Approximate values from a learned model for materials that may not exist (not calculations):

According to an ML model of a dielectric-dependent hybrid with spin–orbit coupling, the LaAl0.75Sc0.25O3/BiAl0.25Sc0.75O3 heterojunction grown on SrTiO3(001) (remark: this method failed a lab check) has a conduction-band edge of BiAl0.25Sc0.75O3 above that of LaAl0.75Sc0.25O3 of -1.62 eV. According to an ML model of a dielectric-dependent hybrid with spin–orbit coupling, the K0.5Ag0.5NbO3/BiLuO3 heterojunction grown on CaHf0.5Sn0.5O3(001) (remark: this method failed a lab check) has a conduction-band edge of BiLuO3 above that of K0.5Ag0.5NbO3 of 1.71 eV.